Formula  Space group  Method  Predicted bandgap energy [eV]
AlNaSe2  P4/ncc, tetragonal  ML-DFT-HSE06  3.47